Predictions of a model fitted to DFT for materials that may not exist

- a-Si-N (24 at.% N, balance Si, mass density 2.250 g cm⁻³): ML-r²SCAN+rVV10 (remark: a learned potential made the glass) formation energy per atom -0.19 eV per atom
- a-Mg0.65Li0.24Sr0.11O0.88: ML-r²SCAN+rVV10 (remark: a learned potential made the glass) formation energy per atom -2.71 eV per atom